To the reader: each result here is what a machine-learned model estimates the named functional would give, not a calculation or measurement. Some random noise has been added.

For a system consisting of the chlorine-molybdenum pair (Cl(As)–Mo(i)) in zinc-blende AsGa (F-43m, #216), the estimated hybrid DFT (HSE06) Eb for neutral defects (positive = bound) is 0.6 eV.
Estimated hybrid DFT (HSE06) | a single GaN3V defect in diamond cubic silicon (No. 227) | total binding energy (neutral cluster relative to all its separate neutral parts, positive if bound) | 8.95 eV
Estimated DFT (r2SCAN) | the N_Si substitutional defect sitting between the Cr3Si film and the SiGe(110) surface (remark: an idealized interface) | segregation energy (minimum dopant energy over interface sites minus its energy within the semiconductor) | about -2.49 eV
Note that the estimated hybrid DFT (HSE06) E_b (positive if bound) for neutral pair from neutral constituents for the Cl–O complex (Cl_S–O_S) in 2H-MoS2 (#194) is about 0.3 eV.
For the binding energy (positive if they attract) (between neutral defects) of Ba at the Ge position neighboring interstitial Ta in zinc-blende Si0.5Ge0.5 (an ordered alloy), estimated hybrid DFT (HSE06) yields 2.4 eV.
The entry for Ni(111) on RuO2(110) with 12.8 sulfur atoms per square nanometre between them (remark: not checked against measurements) records the estimated DFT (r2SCAN) relaxed separation energy per unit area as 0.0 J/m2.
If estimated r²SCAN+rVV10 is used for an interface holding a sheet density of 7.7e14 fluorine atoms per cm² between Re(0001) and Pb-terminated PbTiO3(100) (remark: this method failed a lab check: a work of adhesion's change between two substrates), the resulting relaxed separation work (lower of the values for leaving the impurity on the film or on the substrate) is 1.0 J/m2.
